Read every value below as a machine-learned estimate of what the stated method would give, not as a calculation or measurement. Some random noise has been added.

We report the ML-predicted r2SCAN dopant segregation energy (positive if the dopant prefers the semiconductor interior to every interface site) for Sc on Ge(001) with the Sc interstitial at the interface (remark: an idealized interface) as -0.36 eV.
ML-predicted r2SCAN | Bi at a site normally held by Si at the plane of contact between GdSi2 (ThSi2 type) and Si(001) (remark: an idealized interface) | segregation energy (energy change on moving the dopant from inside the semiconductor to its most stable interface site) | -2.00 eV
Using ML-predicted r2SCAN, we find that the interfacial dopant segregation energy for the TaGe2/Ge(110) heterointerface hosting a single F interstitial (remark: an idealized interface) is -0.9 eV.
The interfacial segregation energy (energy at the preferred interface site, taking the semiconductor interior as zero) that ML-predicted r2SCAN assigns to the Li interstitial at the junction of amorphous Nb2O5 and Si(001) (remark: an idealized interface; a learned potential made the glass) is about -1.71 eV.
For a single N interstitial located at the Si(110)/Lu (hcp) boundary (remark: an idealized interface), the interface segregation energy (referenced to the dopant inside the semiconductor, negative if the best interface site attracts it) at the ML-predicted r2SCAN level of theory is -3.6 eV.
We consider the Mn interstitial at the interface between Sr and Ge(111) (remark: an idealized interface), for which the ML-predicted r2SCAN solute segregation energy (energy with the dopant at its preferred interface site less that with it in the semiconductor) is -1.5 eV.
Going by ML-predicted r2SCAN, the bulk-to-interface segregation energy for As occupying one Ge site at the plane of contact between CuZn and Ge(001) (remark: an idealized interface) should be about -1.0 eV.
Density functional theory with ML-predicted r2SCAN puts the segregation energy per dopant atom for an interstitial Sc atom at the interface that SiGe3(001) forms with amorphous Y0.8Ta0.2O1.7 (remark: an idealized interface; a learned potential made the glass) at -3.8 eV.
The dopant segregation energy that ML-predicted r2SCAN assigns to Zn on a host lattice site at the buried interface of Hf2Si (CuAl2 type)-covered Ge(001) (remark: an idealized interface) is -1.56 eV.
For Ge at a site normally held by Si at the interface of NiSi2 on Si(110) (remark: an idealized interface), the segregation energy (dopant energy at the best interface site minus that inside the semiconductor) at the ML-predicted r2SCAN level of theory is 0.32 eV.
The value we adopt for the ML-predicted r2SCAN dopant segregation energy (best interface site relative to the semiconductor interior, negative if the interface is preferred) of one Se atom in place of a host Ge atom at the interface between Al (fcc) and Ge(001) (remark: an idealized interface) is about -1.9 eV.
Modelling In substituting for Si at the interface that Si(001) forms with amorphous Al2O3 (remark: an idealized interface; a learned potential made the glass) with ML-predicted r2SCAN, one finds that the bulk-to-interface segregation energy is 0.1 eV.
The ML-predicted r2SCAN data give the interface segregation energy (lowest-energy interface site minus semiconductor bulk site) for Sn occupying one Ge site at the interface of NbSi2 on Ge(110) (remark: an idealized interface) as -0.54 eV.
In the case of one F atom in an interstitial position where CuTe meets Si(001) (remark: an idealized interface), the segregation energy (dopant energy at the best interface site minus that inside the semiconductor) from ML-predicted r2SCAN is -1.3 eV.
Within ML-predicted r2SCAN, the dopant segregation energy for interstitial C at the interface between CaGe (CrB type) and Ge(001) (remark: an idealized interface) comes to about -1.7 eV.
ML-predicted r2SCAN interface segregation energy (referenced to the dopant inside the semiconductor, negative if the best interface site attracts it) for an extra O atom between lattice sites at the interface that Si(001) forms with amorphous Y2O3 (remark: an idealized interface; a learned potential made the glass): about -1.25 eV.
Within ML-predicted r2SCAN, the segregation energy (best interface site versus semiconductor bulk, negative values favour pile-up) for an interface between Au and Si(110) containing Ge substituting for Si (remark: an idealized interface) comes to about 0.23 eV.
